Estimated by a model fitted to DFT

With ML-estimated r2SCAN+rVV10, we obtain for an InGaAs2(001) [zincblende (100)]/SrO2(001) junction a work of separation of 0.57 J m-2.
With ML-estimated r2SCAN+rVV10, we obtain for a PrCd(111)/ScB2(0001) junction a work of separation of 3.87 J m-2.
Calculations on an Al(110)/tetragonal GeO2(100) junction with ML-estimated r2SCAN+rVV10 (remark: this method failed a lab check: work of separation) yield a work of separation of 1.65 J m-2.
Calculations on V(110) on MoSi2(101) (molybdenum disilicide structure) with ML-estimated r2SCAN+rVV10 (remark: this method has passed no lab check, and failed one on pairs that react) yield a work of separation of 4.59 J m-2.
Calculations on a ScN(100)/RbCl(100) junction with ML-estimated r2SCAN+rVV10 yield a work of separation of 0.36 J m-2.
Calculations on the anti-anatase-type Mo2N(101)–Ce(111) interface with ML-estimated r2SCAN+rVV10 (remark: this method has passed no lab check, and failed one on pairs that react) yield a work of separation of 3.71 J m-2.
Calculations on Pnma BaI2(001) on C2/m MgMoO4(110) with ML-estimated r2SCAN+rVV10 yield a work of separation of 0.29 J m-2.
Calculations on a Nb5B6(010)/Mg2Ge(111) junction with ML-estimated r2SCAN+rVV10 (remark: this method failed a lab check: work of separation) yield a work of separation of 2.3 J m-2.
With ML-estimated r2SCAN+rVV10, we obtain for a CuScO2(10-10)/SrSe(100) junction a work of separation of 0.46 J m-2.
Calculations on a TbTe(100)/MgI2(0001) junction with ML-estimated r2SCAN+rVV10 (remark: this method failed a lab check: work of separation) yield a work of separation of 0.31 J m-2.
With ML-estimated r2SCAN+rVV10, we obtain for the thortveitite-type Y2Si2O7(110)–Cu(001) interface (remark: this method failed a lab check: a work of adhesion's change between two substrates) a work of separation of 1.03 J m-2.
Calculations on a MgPd(110)/CuScO2(10-10) junction with ML-estimated r2SCAN+rVV10 (remark: this method failed a lab check: work of separation) yield a work of separation of 1.29 J m-2.
Calculations on a VTc(110)/α-W(110) junction with ML-estimated r2SCAN+rVV10 yield a work of separation of 5.87 J m-2.
With ML-estimated r2SCAN+rVV10, we obtain for a TaO2(101)/PtO2(010) junction (remark: this method failed a lab check: work of separation) a work of separation of 3.92 J m-2.
Calculations on a Ti3Ge(110)/K2S(110) junction with ML-estimated r2SCAN+rVV10 (remark: this method failed a lab check: work of separation) yield a work of separation of 1.03 J m-2.
Calculations on a ScB12(100)/VIr3(100) junction with ML-estimated r2SCAN+rVV10 yield a work of separation of 6.01 J m-2.
Calculations on a Ti6O(0001)/ZnTe(100) junction with ML-estimated r2SCAN+rVV10 (remark: this method failed a lab check: work of separation) yield a work of separation of 2.12 J m-2.
Calculations on P6/mmm ScB2(10-11) on Pm-3m BaSnO3(100) with ML-estimated r2SCAN+rVV10 (remark: this method failed a lab check: work of separation) yield a work of separation of 2.56 J m-2.
With ML-estimated r2SCAN+rVV10, we obtain for a Mo3Te4(01-12)/Y2Ti2O7(110) junction (remark: this method failed a lab check: work of separation) a work of separation of 0.63 J m-2.
Calculations on a Mo5Si3(100)/Na2HgO2(110) junction with ML-estimated r2SCAN+rVV10 (remark: this method failed a lab check: work of separation) yield a work of separation of 2.14 J m-2.
With ML-estimated r2SCAN+rVV10, we obtain for a MgCu2(100)/Rb2Se3(010) junction (remark: this method failed a lab check: work of separation) a work of separation of 1.06 J m-2.
Calculations on P63/mmc Ti3SiC2(0001) on P63/mcm Nb5N6(0001) with ML-estimated r2SCAN+rVV10 yield a work of separation of 2.73 J m-2.
With ML-estimated r2SCAN+rVV10, we obtain for Pna21 CdP2(110) on P63/mmc K3P(10-10) a work of separation of 0.9 J m-2.
Calculations on the MoSi-terminated A15-type Mo3Si(001)–Sc(0001) interface with ML-estimated r2SCAN+rVV10 (remark: this method has passed no lab check, and failed one on pairs that react) yield a work of separation of 3.59 J m-2.